Estimates, from a fitted model

# ML-estimated mean atomic volume [Å³]; ML-estimated formation enthalpy [eV per atom]; ML-estimated bulk modulus K [GPa]; ML-estimated Debye characteristic temperature [K]
Mn2Cd3C6N6O13 = 14.25 -0.9 44.8 280
K2Sr2C3O9 [R3] = 14.49 -2.3 42.6 340
Y2B2NiO7 = 10.22 -3.1 182 640
Cs2MoH6SO10 = 14.26 -1.5 18.8 210
Sr0.57Ba0.43RuO3 = 12.67 -2.0 166 390
SrC2Se2N8H4 = 13.46 -0.02 19.8 260
Zr3Rh5 = 16.22 -0.8 185 290
Te2Mo2PbO11 = 14.72 -1.6 45.3 280
Sc0.35Zr0.65Cl3.5 = 27.6 -2.2 12.7 190
LiAlH24C16Cl12O4 = 13.14 -0.46 8.7 220
LaNbPO = 17.98 -2.2 120 330
SbS7ClF6 [#19] = 21.2 -1.0 10.3 170
Si0.2Ge0.8O2 = 12.73 -2.2 58 420
LiHoGe = 19.82 -0.77 66 340
InAgTeSe = 29.9 -0.37 39.3 160
La3InHgS7 = 24.4 -1.7 57 240
SrAs4Ni6 = 14.71 -0.50 118 330
HgGd4Sb4Te = 29.2 -1.1 60 200
BaNiS2O6 = 13.77 -1.9 52 340
AlDyWS6 = 22.2 -1.2 47.0 260
Gd3Si2S8F [#15] = 20.8 -1.9 66 290
Li3LuSe3O12 = 12.96 -1.7 52 340
HfVSi = 15.99 -0.73 153 370
K2Y3Co6S14 = 20.0 -1.2 55 290
SrNbH0.16F3.84 = 14.62 -3.3 66 320
La4AlSiNO8 = 15.16 -3.5 125 420
Mg3Ni2Se4 = 19.38 -1.0 59 270
Cs2Hf3AgP3Se12 = 28.2 -0.9 24.7 160
Tb2CaSn2 = 28.8 -0.8 55 240
H4PtOI6 = 26.9 -0.31 11.0 120
ScNaSSe = 21.8 -1.9 50 330
C6H8SbO4N = 10.41 -0.43 13.1 270